Neural-network predictions for real and hypothetical materials.

We ran ML-r2SCAN on the (01-14) surface of Cu8Si8SeS3 (space group P-3m1) and found that its vacuum work function is 4.96 eV.

When Mg$_{14}$Ag$_{13}$(2 1 1) surface (space group Pm$\bar{3}$m) is calculated with ML-r2SCAN, the vacuum work function is 3.85 eV.

When the (1-11) surface of CaYZn20CuPd6 (space group P1) is calculated with ML-r2SCAN, the vacuum work function is 4.05 eV.

When MgRh$_{2}$Ga(0 0 1) surface (space group Pnma) is calculated with ML-r2SCAN, the vacuum work function is 4.27 eV.